formula & space group & functional & plasma frequency [eV] \\
\hline
PdSe$_5$Y$_6$ & C2/m, no. 12 & ML-r²SCAN & 1.7 \\
PdPtSb$_4$ & P2$_1$/c, no. 14 & ML-r²SCAN & 2.5 \\